Properties predicted by machine learning for materials that may not exist (not calculations):

With ML-DFT (r2SCAN), we obtain for Ba2NiIr3S4 (P-4m2) an elastic constant C44 of 45.3 GPa.
Calculations on cubic ordered In0.875Al0.125Sb (F-43m, No. 216) with ML-r²SCAN+rVV10 and r²SCAN yield an elastic constant C44 of 30.2 GPa.